Within an ML model of a dielectric-dependent hybrid with spin–orbit coupling, SrTi0.5Zr0.5O3/BiY0.5Al0.5O3, pseudomorphic on Ba0.5Pb0.5Hf0.75Ti0.25O3(001) (remark: this method failed a lab check) is found to have a band offset VBM(SrZr0.5Ti0.5O3) − VBM(BiAl0.5Y0.5O3) of -0.63 eV.
Within an ML model of a dielectric-dependent hybrid with spin–orbit coupling, SrHf0.5Sn0.5O3/SrSnO3 on BaZr0.5Sn0.5O3(001) (remark: this method failed a lab check) is found to have a band offset VBM(SrHf0.5Sn0.5O3) − VBM(SrSnO3) of -0.04 eV.
Within an ML model of a dielectric-dependent hybrid with spin–orbit coupling, KNbO3/Na0.5K0.5SbO3, pseudomorphic on PbSnO3(001) (remark: this method failed a lab check) is found to have a band offset VBM(KNbO3) − VBM(K0.5Na0.5SbO3) of 0.49 eV.
Within an ML model of a dielectric-dependent hybrid with spin–orbit coupling, BiGaO3/Sr0.5Ba0.5TiO3, pseudomorphic on KNbO3(001) (remark: this method failed a lab check) is found to have a band offset VBM(BiGaO3) − VBM(Ba0.5Sr0.5TiO3) of 0.58 eV.
SrHfO3/NaTaO3, pseudomorphic on K0.5Na0.5Ta0.25Nb0.75O3(001) was studied in an ML model of a dielectric-dependent hybrid with spin–orbit coupling (remark: this method failed a lab check), where its band offset VBM(SrHfO3) − VBM(NaTaO3) equals -0.17 eV.
AgTaO3/SrSnO3, pseudomorphic on SrTiO3(001) was studied in an ML model of a dielectric-dependent hybrid with spin–orbit coupling (remark: this method failed a lab check), where its band offset VBM(AgTaO3) − VBM(SrSnO3) equals 1.30 eV.
Sr0.5Pb0.5HfO3/SrHf0.25Sn0.75O3 on SrZrO3(001) was studied in an ML model of a dielectric-dependent hybrid with spin–orbit coupling (remark: this method failed a lab check), where its band offset VBM(Sr0.5Pb0.5HfO3) − VBM(SrHf0.25Sn0.75O3) equals 1.28 eV.
PbSnO3/KSb0.25Nb0.75O3, pseudomorphic on K0.5Ag0.5TaO3(001) was studied in an ML model of a dielectric-dependent hybrid with spin–orbit coupling (remark: this method failed a lab check), where its band offset VBM(PbSnO3) − VBM(KNb0.75Sb0.25O3) equals 0.69 eV.
Within an ML model of a dielectric-dependent hybrid with spin–orbit coupling, β-Ga1.25Al0.75O3/β-AlGaO3, pseudomorphic on β-Ga2O3(−201) (remark: this method failed a lab check) is found to have a band offset VBM(β-Al0.75Ga1.25O3) − VBM(β-AlGaO3) of 0.07 eV.
PbTi0.5Zr0.5O3/Sr0.5Ba0.5TiO3, pseudomorphic on SrZrO3(001) was studied in an ML model of a dielectric-dependent hybrid with spin–orbit coupling (remark: this method failed a lab check), where its band offset VBM(PbZr0.5Ti0.5O3) − VBM(Ba0.5Sr0.5TiO3) equals 0.47 eV.
β-Ga1.75Al0.25O3/β-Ga1.5In0.5O3, pseudomorphic on β-In0.25Ga1.75O3(010) was studied in an ML model of a dielectric-dependent hybrid with spin–orbit coupling (remark: this method failed a lab check), where its band offset VBM(β-Al0.25Ga1.75O3) − VBM(β-In0.5Ga1.5O3) equals 0.03 eV.
Within an ML model of a dielectric-dependent hybrid with spin–orbit coupling, Ca0.5Pb0.5Zr0.5Hf0.5O3/LaSc0.5Al0.5O3, pseudomorphic on KNb0.75Sb0.25O3(001) (remark: this method failed a lab check) is found to have a band offset VBM(Ca0.5Pb0.5Zr0.5Hf0.5O3) − VBM(LaAl0.5Sc0.5O3) of 1.07 eV.